Estimated by a model fitted to DFT

With ML-r²SCAN+rVV10, we obtain for Fd-3m Pd13Te3(111) on Fd-3m ZrMo2(111) a work of interfacial separation of 4.98 J/m^2.